Predictions of a model fitted to DFT.

Within ML-r2SCAN+U, Cr1 H4 Rb2 (space group C2/m) is found to have a universal anisotropy index A^U of 0.79.